{"formula": "Fm-3m HfN(100) on F-43m BP(110)", "xc": "ML-r2SCAN+rVV10 with HSE06 band edges", "remark": "this method failed a lab check", "Schottky barrier height for electrons [eV]": 1.48}
{"formula": "Im-3m Cs(110) on P42/nmc ZrO2(001), fit 2", "xc": "ML-r2SCAN+rVV10 with HSE06 band edges", "remark": "this method failed a lab check", "Schottky barrier height for electrons [eV]": 0.44}